Task: estimate the ML-DFT (r2SCAN) result for scandium aluminum boride (Sc$_2$Al$_6$B) (No. 225).
Answer: longitudinal wave velocity 7.66 km/s

Task: estimate the ML-DFT (r2SCAN) result for the Ag-Sn-Pd compound Ag$_4$Sn$_3$Pd$_2$ (No. 2).
Answer: longitudinal wave velocity 3.61 km/s